Task: estimate the ML-r²SCAN result for CaAl₅ (Immm, no. 71).
Answer: bulk resistivity × electron mean free path 12 ×10⁻¹⁶ Ω m²

Task: estimate the ML-r²SCAN result for W₂Zr₂N₃ (C2/m, no. 12).
Answer: bulk resistivity × electron mean free path 14 ×10⁻¹⁶ Ω m²

Task: estimate the ML-r²SCAN result for BaYScSiGe (P2/m, no. 10).
Answer: bulk resistivity × electron mean free path 133 ×10⁻¹⁶ Ω m²

Q: What does ML-r²SCAN give for Ca12AuZn6 (Im-3)?
A: The bulk resistivity × electron mean free path is 29 ×10⁻¹⁶ Ω m².

Q: What does ML-r²SCAN give for Sc3Hf3MnS2 (Amm2)?
A: The bulk resistivity × electron mean free path is 25 ×10⁻¹⁶ Ω m².

Task: estimate the ML-r²SCAN result for LaPrPuC₂ (P4/mbm, no. 127).
Answer: bulk resistivity × electron mean free path 39 ×10⁻¹⁶ Ω m²

Q: What does ML-r²SCAN give for Sr₃CaNi (C2/m, no. 12)?
A: The bulk resistivity × electron mean free path is 39 ×10⁻¹⁶ Ω m².

Q: What does ML-r²SCAN give for Ca3La3Zn4Cu2Ni4 (C2)?
A: The bulk resistivity × electron mean free path is 21 ×10⁻¹⁶ Ω m².

Task: estimate the ML-r²SCAN result for CaSc₅Ni₂As₂Ir₃ (C2/m, no. 12).
Answer: bulk resistivity × electron mean free path 27 ×10⁻¹⁶ Ω m²

Task: estimate the ML-r²SCAN result for BaPdGe₂ (R-3m, no. 166).
Answer: bulk resistivity × electron mean free path 20 ×10⁻¹⁶ Ω m²

Task: estimate the ML-r²SCAN result for USbP (P4/nmm, no. 129).
Answer: bulk resistivity × electron mean free path 36 ×10⁻¹⁶ Ω m²

Task: estimate the ML-r²SCAN result for LaCoRuSi₂ (I-4m2, no. 119).
Answer: bulk resistivity × electron mean free path 16 ×10⁻¹⁶ Ω m²

Q: What does ML-r²SCAN give for Hf₃TiN₂ (P-3m1, no. 164)?
A: The bulk resistivity × electron mean free path is 16 ×10⁻¹⁶ Ω m².

Task: estimate the ML-r²SCAN result for V₆Co₅Pd (Immm, no. 71).
Answer: bulk resistivity × electron mean free path 13 ×10⁻¹⁶ Ω m²

Task: estimate the ML-r²SCAN result for Ni₃FeAs₄ (P2/m, no. 10).
Answer: bulk resistivity × electron mean free path 15 ×10⁻¹⁶ Ω m²

Q: What does ML-r²SCAN give for BaHf₇Mo₇C₇N₉ (I-4, no. 82)?
A: The bulk resistivity × electron mean free path is 32 ×10⁻¹⁶ Ω m².

Task: estimate the ML-r²SCAN result for ZnGaCr₄Ag₈ (F-43m, no. 216).
Answer: bulk resistivity × electron mean free path 20 ×10⁻¹⁶ Ω m²

Task: estimate the ML-r²SCAN+rVV10 result for SiSn₇Ge₈As₁₆ (Fmm2, no. 42).
Answer: bulk resistivity × electron mean free path 37 ×10⁻¹⁶ Ω m²

Q: What does ML-r²SCAN give for Sr₁₀Zn₁₀NiP₇ (Pmmm, no. 47)?
A: The bulk resistivity × electron mean free path is 55 ×10⁻¹⁶ Ω m².

Task: estimate the ML-r²SCAN result for Al₂Zn₆In₄Ni₃Sb₂ (Immm, no. 71).
Answer: bulk resistivity × electron mean free path 16 ×10⁻¹⁶ Ω m²

Q: What does ML-r²SCAN give for La₂RhAu₃Sn₄ (P-4m2, no. 115)?
A: The bulk resistivity × electron mean free path is 17 ×10⁻¹⁶ Ω m².

Q: What does ML-r²SCAN give for Yb₅Ca₃ (P6₃/mcm, no. 193)?
A: The bulk resistivity × electron mean free path is 38 ×10⁻¹⁶ Ω m².

Task: estimate the ML-r²SCAN result for GdHf₂N₃ (P-3m1, no. 164).
Answer: bulk resistivity × electron mean free path 14 ×10⁻¹⁶ Ω m²

Task: estimate the ML-r²SCAN result for Gd₃Ti₆Si₆Ni₈Ir₆ (R3m, no. 160).
Answer: bulk resistivity × electron mean free path 45 ×10⁻¹⁶ Ω m²

Task: estimate the ML-r²SCAN result for Y3MnAg2Au9 (R-3m).
Answer: bulk resistivity × electron mean free path 19 ×10⁻¹⁶ Ω m²

Task: estimate the ML-r²SCAN result for Ca₂RhAuSn₄ (Amm2, no. 38).
Answer: bulk resistivity × electron mean free path 20 ×10⁻¹⁶ Ω m²

Q: What does ML-r²SCAN give for Ca2Ti4Mn2In7Pt5 (I4/m)?
A: The bulk resistivity × electron mean free path is 36 ×10⁻¹⁶ Ω m².

Task: estimate the ML-r²SCAN result for Zr₃Zn₄SnAu₂ (Pm-3m, no. 221).
Answer: bulk resistivity × electron mean free path 23 ×10⁻¹⁶ Ω m²

Q: What does ML-r²SCAN give for Zr₃In₂Au₂₃ (P-6, no. 174)?
A: The bulk resistivity × electron mean free path is 23 ×10⁻¹⁶ Ω m².

Q: What does ML-r²SCAN give for Sr8Sc2Al4ZnSi2 (P4/nmm)?
A: The bulk resistivity × electron mean free path is 57 ×10⁻¹⁶ Ω m².

Q: What does ML-r²SCAN give for Sr₄PdIn (I4/mcm, no. 140)?
A: The bulk resistivity × electron mean free path is 35 ×10⁻¹⁶ Ω m².

Q: What does ML-r²SCAN give for Y₃Bi₃RhPt₂ (P-62m, no. 189)?
A: The bulk resistivity × electron mean free path is 30 ×10⁻¹⁶ Ω m².